PbPt2Ce2 in P4/mbm, tetragonal | ML-r²SCAN | energy gain of the FM state over the most stable alternative spin configuration -1 meV per magnetic atom
AuMo3C in Pm-3m, cubic | ML-r²SCAN | energy gain of the FM state over the most stable alternative spin configuration 2 meV per magnetic atom
Rh2Ir2Hg3Cu2Rb3Br2 in R-3m, rhombohedral | ML-r²SCAN+rVV10 | energy gain of the FM state over the most stable alternative spin configuration -1 meV per magnetic atom
CuZrGeSb in P4/nmm, tetragonal | ML-r²SCAN+rVV10 | energy gain of the FM state over the most stable alternative spin configuration -1 meV per magnetic atom
Pd8Ni8Mn15La in P4/mmm, tetragonal | ML-r²SCAN | energy gain of the FM state over the most stable alternative spin configuration -39 meV per magnetic atom
PdNi2Nb3 in Fd-3m, cubic | ML-r²SCAN | energy gain of the FM state over the most stable alternative spin configuration 4 meV per magnetic atom
Ag8Fe7LaRaBa7O24 in Cmce, orthorhombic | ML-r²SCAN+U | energy gain of the FM state over the most stable alternative spin configuration -186 meV per magnetic atom
MnNiMg6O8 in I4/mmm, tetragonal | ML-r²SCANh | energy gain of the FM state over the most stable alternative spin configuration -82 meV per magnetic atom
ZrCuSe2 in P63/mmc, hexagonal | ML-r²SCAN | energy gain of the FM state over the most stable alternative spin configuration 0 meV per magnetic atom
InCe3 in Pm-3m, cubic | ML-r²SCAN+rVV10 | energy gain of the FM state over the most stable alternative spin configuration 19 meV per magnetic atom
Ru4NdB in P6/mmm, hexagonal | ML-r²SCAN (remark: 4f moments left out) | energy gain of the FM state over the most stable alternative spin configuration 2 meV per magnetic atom
CuMg8Cd16Hg7S32 in C2 | ML-r²SCAN+rVV10 | energy gain of the FM state over the most stable alternative spin configuration -3 meV per magnetic atom